At the ML-r²SCAN with HSE06 band edges level, a Co-for-Ra substitution in NaCl-type RaO (remark: further charges may be stable) shows a (-/0) charge transition level above the VBM of 2.33 eV.
At the ML-r²SCAN with HSE06 band edges level, N on O's site in Ba2Mg(AlO3)2 [R-3m] (remark: further charges may be stable) shows a (-/0) charge transition level above the VBM of 2.40 eV.